rhombohedral BiY3Se2 [#148] was studied in ML-r²SCAN, where its shear modulus equals 38.6 GPa.
a film of a-Po0.9Ti0.1O2 on Ge was studied in ML-r2SCAN with hybrid band edges (remark: a learned potential made the glass; this method failed a lab check), where its electron tunneling barrier equals 0.97 eV.
orthorhombic ZrMgBa2Se5 [#36] was studied in ML-r2SCAN+rVV10, where its predicted E_gap equals 1.03 eV.
a-SiO2-TiO2 (molar ratio 88:12) was studied in an ML model of a learned potential, where its volumetric mass density equals 2.24 g/cm^3.
As47Ge16Sb10Te27 glass was studied in ML-r2SCAN+rVV10 (remark: a learned potential made the glass), where its Young's modulus of elasticity equals 27.7 GPa.
amorphous Ga76Ca18Al6 oxide was studied in ML-r2SCAN+rVV10 (remark: a learned potential made the glass), where its Young's modulus of elasticity equals 101 GPa.
Within ML-r2SCAN+rVV10, a (110)-oriented tetragonal Ga8MnZr2 surface [#123] is found to have a surface energy γ of 1.37 J/m^2.
Within ML-r2SCAN+rVV10, rhombohedral SmCsS2 [#166] is found to have an effective mass (holes) of 0.99 m₀.
Within ML-r²SCAN, a (110)-oriented cubic Sc6Al2CH surface [#225] is found to have a work function Φ of 3.06 eV.
monoclinic Mn2SrO4 [#11] was studied in ML-r2SCAN+U, where its effective mass (holes) equals 3.16 m₀.
a (011)-oriented orthorhombic Ga5AuTi6 surface [#71] was studied in ML-r²SCAN, where its work function Φ equals 4.02 eV.
AuGa on AlAs(001) was studied in ML-r²SCAN, where its specific interfacial energy equals 0.71 J/m^2.
A Ca_Ba center in cubic BaSe [#225] (in the growth that favours it most) was studied in ML-r2SCAN+rVV10 with HSE06 band edges (remark: further charges may be stable), where its defect formation energy E^f for a mid-gap Fermi level equals 0.24 eV.
Ba0.5Sr0.5Hf0.25Ge0.75O3/KTaO3 on BaSnO3(001) was studied in an ML model of a dielectric-dependent hybrid + spin-orbit coupling (remark: this method failed a lab check), where its VBM of Ba0.5Sr0.5Hf0.25Ge0.75O3 relative to KTaO3 equals 0.14 eV.
orthorhombic AuPtDy [#59] was studied in ML-r²SCAN, where its shear modulus equals 33.2 GPa.
Within an ML model of a dielectric-dependent hybrid + spin-orbit coupling, the β-Al0.75In0.25GaO3/β-In0.5Ga1.5O3 heterojunction on β-In0.25Ga1.75O3(010) (remark: this method failed a lab check) is found to have a CBM of β-In0.5Ga1.5O3 relative to β-Al0.75In0.25GaO3 of -0.93 eV.
Within ML-r2SCAN with HSE06 band edges, a Ge_As center in monoclinic IrRhTi2As2 [#6] (in the growth that favours it most) (remark: further charges may be stable) is found to have a defect formation energy E^f for a mid-gap Fermi level of -0.37 eV.
Within ML-r2SCAN+rVV10 with HSE06 band edges, Cu2MgSiSe4(010)/TiO2(100) [P42/mnm] is found to have a VBM of Cu2MgSiSe4 relative to TiO2 of 2.41 eV.
Within ML-r2SCAN, quasi-harmonic to first order, hexagonal TlInTa12Si4C6 [#174] is found to have an α_V/3 at 300 K (r2SCAN) of 6.2 ppm/°C.
a (001)-oriented monoclinic Ti15Se8 surface [#12] was studied in an ML model of the study of adsorption in HSE06 (starting from r2SCAN's structures), where its OH adsorption energy (HSE06) equals -2.15 eV.
tetragonal HfDy4Se2O6 [#139] was studied in ML-HSE, where its total (electronic + ionic) dielectric constant equals 21.2.
a (001)-oriented orthorhombic Al4Pt6Cs3Si2 surface [#69] was studied in ML-r²SCAN, where its work function Φ equals 1.53 eV.
Within ML-r²SCAN, monoclinic Ni16Sr2Li [#8] is found to have a shear modulus of 63 GPa.
Within ML-r²SCAN, monoclinic Tm2Te4S11 [#15] is found to have a total (electronic + ionic) dielectric constant of 28.0.